Learned estimates of DFT results for real and hypothetical materials

1. Pnma LaYO3(100) on I4/mmm La2O2Te(102), fit 2: ML-r2SCAN+rVV10 with HSE06 band edges valence offset (film less substrate) -2.59 eV
2. cubic RbI(100)/tetragonal Ba2SnO4(001) junction: ML-r2SCAN+rVV10 with HSE06 band edges valence offset (film less substrate) -0.50 eV
3. monoclinic Pb2O3(100)/SiC(100) (F-43m) junction: ML-r2SCAN+rVV10 with HSE06 band edges valence offset (film less substrate) -0.02 eV
4. Immm LiC(011) on P-3m1 BaMg2P2(0001): ML-r2SCAN+rVV10 with HSE06 band edges valence offset (film less substrate) -2.72 eV
5. trigonal SnS2(0001)/cubic BaSnO3(110) junction: ML-r2SCAN+rVV10 with HSE06 band edges valence offset (film less substrate) 0.37 eV
6. Fm-3m KBr(100) on Pnnm PtO2(100), fit 2: ML-r2SCAN+rVV10 with HSE06 band edges valence offset (film less substrate) -1.01 eV
7. Fd-3m C(100) on R-3m Cs2O(10-14), fit 2: ML-r2SCAN+rVV10 with HSE06 band edges valence offset (film less substrate) -1.11 eV
8. orthorhombic Ag2BaSnS4(001)/cubic ScN(100) junction, lattice match 2: ML-r2SCAN+rVV10 with HSE06 band edges valence offset (film less substrate) -0.35 eV
9. tetragonal ThOSe(001)/trigonal Ge2Sb2Te5(0001) junction, lattice match 2: ML-r2SCAN+rVV10 with HSE06 band edges valence offset (film less substrate) -1.36 eV
10. Pnna BiTaO4(110) on Fm-3m MgO(100): ML-r2SCAN+rVV10 with HSE06 band edges valence offset (film less substrate) -0.50 eV
11. I-42d SiO2(100) on P42/mnm TiO2(110): ML-r2SCAN+rVV10 with HSE06 band edges valence offset (film less substrate) -1.17 eV
12. scheelite-type SrZnF4(112)/cubic Ge(100) junction: ML-r2SCAN+rVV10 with HSE06 band edges valence offset (film less substrate) -5.92 eV
13. R-3m Sr2NI(0001) on R-3m B(01-12): ML-r2SCAN+rVV10 with HSE06 band edges valence offset (film less substrate) -1.25 eV
14. zinc-blende BN(100)/cubic CaS(100) junction: ML-r2SCAN+rVV10 with HSE06 band edges valence offset (film less substrate) 0.24 eV
15. rhombohedral KLaTe2(01-12)/cubic PbSe(100) junction: ML-r2SCAN+rVV10 with HSE06 band edges valence offset (film less substrate) -0.77 eV
16. cubic LiCl(100)/rhombohedral Ba3W2O9(01-12) junction: ML-r2SCAN+rVV10 with HSE06 band edges valence offset (film less substrate) -0.13 eV